Surrogate-model predictions

formula & system & method & result \\
\hline
m-zirconium(IV) oxide & Mg-for-Zr substitution adjacent to a Nb-for-Zr substitution & surrogate hybrid DFT (HSE06) & association energy (positive means attraction) for neutral defects 2.46 eV \\
aluminium nitride & P-for-Al substitution adjacent to a Sc-for-Al substitution & ML-hybrid DFT (HSE06) & association energy (positive means attraction) for (P_Al-Sc_Al)^{×} from P_Al^{×} + Sc_Al^{×} 0.49 eV \\